AlAg2Sc [P6_3/mmc], V_Ag (q = 0) center, Ag-rich growth conditions by ML-r2SCAN+rVV10 => defect formation energy 1.16 eV
Cs2RaZnI6 [I4/m], (001) surface by ML-r2SCAN+rVV10 => specific surface energy 0.19 J/m^2
VMnNi2 [P4/mmm] by ML-r2SCAN meta-GGA => incompressibility 167 GPa
Zn9Ge8Ta2O30 [R-3], (12-32)-oriented surface by ML-r2SCAN meta-GGA => specific surface energy 1.22 J/m^2
Ba2PdAu3Al4 [P-4m2] by ML-r2SCAN meta-GGA => plasma frequency ω_p 4.16 eV
CaSr2NaSi2N5 [P-1], (110)-oriented surface by ML-r2SCAN meta-GGA => valence band maximum below the vacuum level 2.36 eV
ZnIn2S4 [I-4], Mg on Zn's site by ML-r2SCAN with HSE06 band edges (remark: further charges may be stable) => (0/-1) defect level above the top of the valence band 3.05 eV
W3V4TiS14 [R3], (0001)-oriented surface by ML-r2SCAN meta-GGA => r²SCAN adsorption energy of NH3 -1.45 eV
single-layer phosphorene in contact with Cd(0001) by ML-r2SCAN+rVV10 => W_ad (unrelaxed) 0.54 J/m^2
Re2Cu3O10 [R-3m] by ML-r2SCAN+U (remark: without LO-TO splitting) => ω_max(Γ) 1004 1/cm
AgAlTe2(110) (I-42d)/ZrO2(001) (P4_2/nmc) by ML-r2SCAN+rVV10 with HSE06 band edges => valence band lineup (film measured from the substrate) 3.74 eV
EuRb2KSi2O7 [Cc] by ML-r2SCAN meta-GGA => G-modulus 31.0 GPa
ZnAg2F6 [P2_1/c] by ML-r2SCAN+rVV10 => Tr(κ_L)/3 of the isotopically pure material at 300 K (BTE, r2SCAN functional) 1.77 W/(m K)
CaHfO3–Bi0.5La0.5AlO3 heterointerface, coherently strained to (001)-oriented Sr0.5Pb0.5Hf0.25Sn0.75O3 by an ML model of a dielectric-dependent hybrid with spin–orbit coupling (remark: this method failed a lab check) => conduction band lineup (second layer measured from the first layer) -1.93 eV
KNaBe3Br8 [R-3c] by ML-r2SCAN meta-GGA => estimated E_gap 5.37 eV
ThCaSb2 [R-3m], (10-11)-oriented surface by ML-r2SCAN meta-GGA => valence band maximum below the vacuum level 3.64 eV
CaCeI4 [C2/c] by ML-HSE06 hybrid DFT => estimated E_gap 0.57 eV
tantalum metal (Ta) [Im-3m], dilute Li solute by ML-r2SCAN meta-GGA => impurity solution energy relative to its pure element 1.11 eV
ZnSe2(110) (Pa-3)/InGaO3(0001) (P6_3/mmc) by ML-r2SCAN+rVV10 with HSE06 band edges => valence band lineup (film measured from the substrate) 2.76 eV
bcc cobalt, dilute Te solute by ML-r2SCAN meta-GGA => impurity solution energy relative to its pure element 1.39 eV
InTa4C2S [P-6m2] by ML-r2SCAN meta-GGA => plasma frequency ω_p 4.83 eV
glassy AlSiON (37.9 at.% Al, 2.4 at.% Si, 55.5 at.% O and 4.2 at.% N) by ML-r2SCAN with HSE06's shift (remark: a learned potential made the glass; this method failed a lab check) => estimated Tauc gap energy E_T 5.32 eV
La3Ti/amorphous HfSiO4 stack, with 2 interfacial O atoms per nm² by ML-r2SCAN meta-GGA (remark: a learned potential made the glass) => W_sep (unrelaxed) 2.87 J/m^2
PtPd3Tl2S6 [P-3m1], V_Tl center by ML-HSE06 hybrid DFT (remark: further charges may be stable) => (0/-1) defect level above the top of the valence band 0.02 eV